1. Ti₃Hf₄GeO₁₆ (space group I-4m2), (114) face: ML-r2SCAN E_surf 1.33 J m⁻²